Values estimated by a neural network for materials that may not exist (not first-principles results)

[ML-r2SCAN meta-GGA] IrO2 on ZnO(0001): interfacial energy γ = 1.17 J/m^2
[ML-r2SCAN meta-GGA] AuSn on ZnTe (001): interfacial energy γ = 0.59 J/m^2
[ML-r2SCAN meta-GGA] Rh₂Ge on α-Ga₂O₃ (0001): interfacial energy γ = 1.67 J/m^2
[ML-r2SCAN meta-GGA] Ti₅Si₃ on F-terminated diamond (100): interfacial energy γ = -1.90 J/m^2
[ML-r2SCAN meta-GGA] ScRu on InGaP₂ (001): interfacial energy γ = -0.88 J/m^2
[ML-r2SCAN meta-GGA] Mg₂Y on InGaAs₂ (110): interfacial energy γ = -1.37 J/m^2
[ML-r2SCAN meta-GGA] Ni₂P on AlGaN₂ (0001̄): interfacial energy γ = 1.68 J/m^2
[ML-r2SCAN meta-GGA] Au₃Cu on c-BN (110): interfacial energy γ = 3.75 J/m^2
[ML-r2SCAN meta-GGA] PdGe on Ga₂AsP (001): interfacial energy γ = 0.91 J/m^2
[ML-r2SCAN meta-GGA] AuSn on Si (111): interfacial energy γ = 0.60 J/m^2
[ML-r2SCAN meta-GGA] Ti2In5 on β-Ga2O3(001): interfacial energy γ = -0.52 J/m^2
[ML-r2SCAN meta-GGA] Mo₂C on α-Ga₂O₃ (0001): interfacial energy γ = 1.26 J/m^2
[ML-r2SCAN meta-GGA] Nb2AlC on In2AsP(110): interfacial energy γ = 0.31 J/m^2
[ML-r2SCAN meta-GGA] WSi₂ on InAlP₂ (110): interfacial energy γ = 1.92 J/m^2
[ML-r2SCAN meta-GGA] C₄₉-TiSi₂ on GaSb (100): interfacial energy γ = 1.06 J/m^2
[ML-r2SCAN meta-GGA] VPd₂ on ZnS (001): interfacial energy γ = 0.92 J/m^2
[ML-r2SCAN meta-GGA] CuSe₂ on CdTe (110): interfacial energy γ = 0.25 J/m^2
[ML-r2SCAN meta-GGA] Cr3Ga on Si(111), with segregated Se: interfacial energy γ = 0.85 J/m^2
[ML-r2SCAN meta-GGA] Rh2Ge on ZnTe(001): interfacial energy γ = 1.03 J/m^2
[ML-r2SCAN meta-GGA] Zr₃In on AlGaSb₂ (001): interfacial energy γ = 0.04 J/m^2
[ML-r2SCAN meta-GGA] TiNi₂Ga on Si (111), with Te segregation: interfacial energy γ = 0.42 J/m^2
[ML-r2SCAN meta-GGA] ScP on ZnO(10-10): interfacial energy γ = -1.31 J/m^2
[ML-r2SCAN meta-GGA] Ti on BAs (110): interfacial energy γ = -1.00 J/m^2
[ML-r2SCAN meta-GGA] NiSb₂ on GaAs (100): interfacial energy γ = 0.88 J/m^2
[ML-r2SCAN meta-GGA] ScRh₃ on GaN (0001̄): interfacial energy γ = 0.77 J/m^2
[ML-r2SCAN meta-GGA] LaB₆ on CdTe (110): interfacial energy γ = 0.98 J/m^2
[ML-r2SCAN meta-GGA] Dy on ZnO (0001̄): interfacial energy γ = -7.10 J/m^2
[ML-r2SCAN meta-GGA] Rh2Ge on AlGaSb2(110): interfacial energy γ = 0.18 J/m^2
[ML-r2SCAN meta-GGA] InBi on β-Ga₂O₃ (001): interfacial energy γ = 1.11 J/m^2
[ML-r2SCAN meta-GGA] NbCrN on GaN(0001): interfacial energy γ = 0.00 J/m^2
[ML-r2SCAN meta-GGA] HfSi₂ on AlGaN₂ (0001): interfacial energy γ = 0.55 J/m^2
[ML-r2SCAN meta-GGA] Eu on Cd₂SeTe (110): interfacial energy γ = -4.29 J/m^2